At the ML-r2SCAN+rVV10 level, NaAsF4 (space group P21/c) shows an electron effective mass of 2.28 mₑ.

At the ML-DFT (r2SCAN) level, Li6ZnO4 (space group P42/nmc) shows an electron effective mass of 0.56 mₑ.

At the ML-HSE06 with spin-orbit coupling where it matters, over all directions level, WGeO<sub>5</sub> (space group C2/c) shows an electron effective mass of 0.98 mₑ.

According to ML-DFT (r2SCAN), Nd<sub>6</sub>Si<sub>4</sub>S<sub>17</sub> (space group Amm2) has an electron effective mass of 1.86 mₑ.

According to ML-r2SCAN, over all directions, AcLaW<sub>2</sub>N<sub>6</sub> (space group P-3m1) has an electron effective mass of 0.71 mₑ.

According to ML-r2SCAN+rVV10, Ag2ZrCl6 (space group P-31m) has an electron effective mass of 2.75 mₑ.

According to ML-DFT (r2SCAN), RbMoC<sub>2</sub>S<sub>2</sub>O<sub>3</sub> (space group P2<sub>1</sub>2<sub>1</sub>2<sub>1</sub>) has an electron effective mass of 9.6 mₑ.

According to ML-r2SCAN+rVV10, FrLiMgSe<sub>2</sub> (space group I-4m2) has an electron effective mass of 0.255 mₑ.